Estimates from a network trained on simulations for real and hypothetical materials (not calculations):

Calculations on a Fe vacancy (V<sub>Fe</sub>) in Fe<sub>6</sub>SeO<sub>12</sub> (R-3, rhombohedral) (in the growth regime where the defect forms most readily) with ML-r2SCAN with HSE06 band edges (remark: further charges may be stable) yield a formation energy with Fermi level in mid gap of 3.52 eV.
With an ML model of the study of a defect (r2SCAN+rVV10, against HSE06's band edges), we obtain for a Sm-for-Bi substitution (Sm<sub>Bi</sub>) in SrBi<sub>2</sub>O<sub>4</sub> (C2/m, monoclinic) (remark: further charges may be stable) a defect's formation energy in mid-gap, under the growth that favours it of 0.92 eV.